Estimated by a model fitted to DFT

Crystal  Theory  Remark  Interfacial work of separation [J/m²]
NaMgF3(001) [Pnma]/Cu3VS4(110) [P-43m] stack  ML-estimated r2SCAN+rVV10  -  0.66
Fd-3m LaNi2(110) on I-42d CuAlS2(110)  ML-estimated r2SCAN+rVV10  this method failed a lab check: work of separation  2.16
Fd-3m NdPt2(111) on P63/mmc AgCoO2(0001)  ML-estimated r2SCAN+rVV10  this method failed a lab check: work of separation  3.5
Pm-3m YPd3(100) on Fd-3m CoCr2O4(100)  ML-estimated r2SCAN+rVV10  this method failed a lab check: work of separation  2.99
NiMnSb(111) [F-43m]/Ti3Se4(10-10) [P6_3/m] stack  ML-estimated r2SCAN+rVV10  -  1.69
Al(111) on a Ti2N(101) substrate  ML-estimated r2SCAN+rVV10  this method has passed no lab check, and failed one on pairs that react  2.67
CoPt(100) [P4/mmm]/Al2O3(100) [C2/m] stack  ML-estimated r2SCAN+rVV10  this method failed a lab check: work of separation  0.79
Pt2B(10-10) [P6_3/mmc]/Pd(110) [Fm-3m] stack  ML-estimated r2SCAN+rVV10  -  3.58
TmOI(001) [P4/nmm]/CuGaO2(01-12) [R-3m] stack  ML-estimated r2SCAN+rVV10  -  0.31
B13C2(0001) [R-3m]/Pt(110) [Fm-3m] stack  ML-estimated r2SCAN+rVV10  -  4.54
CuAu3(100) [Pm-3m]/NiB(111) [Cmcm] stack  ML-estimated r2SCAN+rVV10  -  2.9
Ta3AlC2(0001) [P6_3/mmc]/PtSn2(111) [Fm-3m] stack  ML-estimated r2SCAN+rVV10  -  2.7
ScAlN2(010) [Pmc2_1] [wurtzite (10-10)]/NdGaO3(001) [Pnma] stack  ML-estimated r2SCAN+rVV10  -  1.94
TiAl(101) on a Mg-terminated MgB2(0001) substrate  ML-estimated r2SCAN+rVV10  this method has passed no lab check, and failed one on pairs that react  2.39
PtSb(10-10) [P6_3/mmc]/Ti5Si4(001) [P4_12_12] stack  ML-estimated r2SCAN+rVV10  -  2.73
TiGa3(101) [I4/mmm]/WS2(0001) [P6_3/mmc] stack  ML-estimated r2SCAN+rVV10  this method failed a lab check: work of separation  0.47
Nb5Se4(110) [I4/m]/NaHF2(01-12) [R-3m] stack  ML-estimated r2SCAN+rVV10  this method failed a lab check: work of separation  0.4
ZnSnO3(11-20) [R3c]/Cu3NbS4(110) [P-43m] stack  ML-estimated r2SCAN+rVV10  -  1.01
Ru2B3(10-11) [P6_3/mmc]/ZrRu(110) [Pm-3m] stack  ML-estimated r2SCAN+rVV10  -  5.08
V3S(110) [I-42m]/TbHg(111) [Pm-3m] stack  ML-estimated r2SCAN+rVV10  -  2.62
Ta2Ni(211) [I4/mcm]/Au(111) [Fm-3m] stack  ML-estimated r2SCAN+rVV10  -  4.21
PdGe(011) [Pnma]/WN(10-10) [P-6m2] stack  ML-estimated r2SCAN+rVV10  -  1.13
SrAg5(0001) [P6/mmm]/Ta2Se(001) [P4/nmm] stack  ML-estimated r2SCAN+rVV10  -  0.86
CsAgO(110) [I4/m]/KCl(100) [Fm-3m] stack  ML-estimated r2SCAN+rVV10  -  0.26